Within ML-r²SCAN+rVV10 with HSE06 band edges, Sr on Ga's site in SrAg3GaSe4 (C2/m) (remark: further charges may be stable) is found to have a (1-/0) acceptor level above the valence band of 0.0 eV. The point defect Sn_C in β-MgC₂O₄·2H₂O (Fddd, #70) was studied in ML-HSE06 (remark: further charges may be stable), where its (1-/0) acceptor level above the valence band equals 4.4 eV.